Machine-learning estimates, not calculations

With ML-predicted r2SCAN+rVV10, we obtain for the tetragonal Mo3B2 (201)/tetragonal germanium dioxide (100) interface (remark: this method failed a lab check: work of separation) an ideal work of separation of 1.66 J m⁻². Calculations on the cubic indium arsenide (100)/monoclinic scandium disilicate (010) interface with ML-predicted r2SCAN+rVV10 yield an ideal work of separation of 0.91 J m⁻². Calculations on the cubic PrMg (110)/cubic magnesium germanide (110) interface with ML-predicted r2SCAN+rVV10 (remark: this method failed a lab check: work of separation) yield an ideal work of separation of 1.58 J m⁻². Calculations on Fm-3m TaC(100) on P-3m1 TiSe2(0001) with ML-predicted r2SCAN+rVV10 yield an ideal work of separation of 1.11 J m⁻².